Calculated results with some random noise added

diamond cubic silicon (No. 227), Ag_Si-Hᵢ complex / approximate HSE06 (remark: at or just beyond a band edge in HSE06) / E_CBM - E(−/2−) 0.51 eV
α-quartz silica (No. 154), S_O-Sn_Si complex / approximate HSE06 (remark: S_O–Sn_Si(+3) may not be converged) / E_CBM - E(3+/+) 6.63 eV